# ML estimates for real and hypothetical materials (not simulated directly)

When triclinic CH5N5O6PtS (P-1, no. 2) is calculated with ML-r²SCAN+rVV10, the hole mass is 6.1 m_e. When Ac3GdO6 (Ia-3) is calculated with ML-r²SCAN, averaged at 300 K, over all directions, the mean hole mass is 2.81 mₑ. We ran ML-r²SCAN+rVV10 on C15Li10BF2NO (P-1) and found that its hole mass is 1.64 m_e. We ran ML-r²SCAN+rVV10 on orthorhombic GaSbTe (Pnma, no. 62) and found that its hole mass is 0.48 m_e. When orthorhombic SrFeSi2O6 (Ama2, no. 40) is calculated with ML-r²SCAN+U, the hole mass is 30.4 m_e. When cubic Rb3CoH6 (Fm-3m, no. 225) is calculated with ML-r²SCAN, the hole mass is 48 m_e. When C8H7NO3S (P21/m) is calculated with ML-r²SCAN+rVV10, the hole mass is 6.1 m_e. We ran ML-r²SCAN on monoclinic CaSbAsO6 (C2/c, no. 15) and found that its hole mass is 6.7 m_e. When orthorhombic La3CoS6 (Cmc21, no. 36) is calculated with ML-r²SCAN+U, the hole mass is 4.0 m_e. We ran ML-r²SCAN on RbHf2(AsO4)3 (R-3c) and found that its hole mass is 3.7 m_e. We ran ML-r²SCAN+rVV10 on tetragonal Th2NiPtSn2 (P-4m2, no. 115) and found that its hole mass is 0.66 m_e. When monoclinic CsAcZnO3 (P21/m, no. 11) is calculated with ML-r²SCAN, the hole mass is 3.6 m_e. When PbZr3O8 (P-4m2) is calculated with an ML model of a calculation of effective masses (r²SCAN on HSE06's structure, without spin-orbit coupling), the mean hole mass is 2.67 mₑ. When orthorhombic RbNa2LiI4 (Cmcm, no. 63) is calculated with ML-r²SCAN+rVV10, the hole mass is 2.09 m_e. We ran ML-r²SCAN+U on rhombohedral TaScV2O6 (R3, no. 146) and found that its hole mass is 12.8 m_e. When rhombohedral CsKCl2 (R-3m, no. 166) is calculated with ML-r²SCAN+rVV10, the hole mass is 3.9 m_e. We ran ML-r²SCAN on monoclinic C16H16N2 (Cc, no. 9) and found that its hole mass is 7.2 m_e. We ran ML-r²SCAN+U on CuMn2(AsO4)2 (I41/a) and found that its hole mass is 9.2 m_e. We ran ML-r²SCAN on monoclinic CsAs3O9 (Cc, no. 9) and found that its hole mass is 12.0 m_e. We ran ML-r²SCAN on BaBi2GeO6 (C2/c) and found that its hole mass is 4.1 m_e. When orthorhombic Lu2ZnCr2MoO12 (Pbcm, no. 57) is calculated with ML-r²SCAN+U, the hole mass is 7.1 m_e. When Ag2MnF6 (P-3) is calculated with ML-r²SCAN+U, the hole mass is 6.4 m_e. When cubic GdGaTeI4 (I-43m, no. 217) is calculated with ML-r²SCAN, the hole mass is 1.77 m_e. When triclinic Cd8Zn3PdTe12 (P1, no. 1) is calculated with ML-r²SCAN+rVV10, the hole mass is 0.90 m_e. We ran an ML model of a calculation of effective masses (r²SCAN on HSE06's structure, without spin-orbit coupling) on Li3Y2N3 (P63mc) and found that its mean hole mass is 1.09 mₑ. We ran ML-r²SCAN+U+rVV10 on tetragonal Fe7Te2I10 (I-42d, no. 122) and found that its hole mass is 7.3 m_e. When Zn2PdF8 (C2/m) is calculated with ML-r²SCAN, the hole mass is 4.0 m_e. We ran ML-r²SCAN on cubic Eu(AlH4)3 (Fm-3c, no. 226) and found that its hole mass is 1.57 m_e. We ran ML-r²SCAN+rVV10 on C6H13V3O11P2Zn2 (P-1) and found that its hole mass is 18.4 m_e. We ran ML-r²SCAN+U on monoclinic BaHf2(P2O7)2 (C2/c, no. 15) and found that its hole mass is 8.3 m_e. We ran ML-r²SCAN on tetragonal RbFr3Li12Si4O16 (I4/m, no. 87) and found that its hole mass is 5.0 m_e. We ran ML-r²SCAN+U on TlCa8Cr7F40 (P-1) and found that its hole mass is 44 m_e.